| Formula | Space group | Theory | Remark | Result |
|---|---|---|---|---|
| AlAs0.25P0.75/MgS0.8125Se0.1875 heterojunction (substrate: InP(001)) | - | ML-HSE06 + spin-orbit coupling | this method failed a lab check | conduction band lineup (second layer measured from the first layer) 0.66 eV |
| Ti2NbRh2Au2 (001) | I4/mmm, No. 139 | ML-DFT (r2SCAN) | - | surface energy σ 1.09 J m⁻² |
| PbHf0.25Ti0.75O3/NaTaO3 heterojunction (substrate: BiSc0.75In0.25O3(001)) | - | an ML model of a dielectric-dependent hybrid + spin-orbit coupling | this method failed a lab check | valence band lineup (first layer measured from the second layer) 0.99 eV |
| ZnTi4C3 (210) | Pbca, No. 61 | ML-DFT (r2SCAN) | - | work function φ 3.85 eV |
| glassy As0.31Sb0.1Te0.59 | - | an ML model of a learned potential | - | ρ 5.62 g/cm^3 |
| Au(001)/BaF2(111) interface | - | ML-r2SCAN+rVV10 with HSE06 band edges | - | Schottky barrier height for electrons 4.36 eV |
| ErAs/O-terminated diamond(100) interface | - | ML-DFT (r2SCAN) | - | energy per unit interface area -3.71 J m⁻² |
| BiCuS (011) | P1, No. 1 | ML-DFT (r2SCAN) | - | surface energy σ 0.27 J m⁻² |
| TiW(111) [Fd-3m] [bcc (111)]/Nb2O5(100) [C2/c] interface | - | ML-r2SCAN+rVV10 with HSE06 band edges | this method failed a lab check | Schottky barrier height for electrons 0.28 eV |
| Cu7Ta (014) | Pmmm, No. 47 | ML-DFT (r2SCAN) | - | surface energy σ 1.79 J m⁻² |
| Mn2TaSe6 | C2/m, No. 12 | ML-r2SCAN+rVV10 | - | modulus of rigidity 18.1 GPa |
| Ba0.5Pb0.5SnO3/BaHf0.5Sn0.5O3 heterojunction (substrate: SrZrO3(001)) | - | an ML model of a dielectric-dependent hybrid + spin-orbit coupling | this method failed a lab check | valence band lineup (first layer measured from the second layer) 0.42 eV |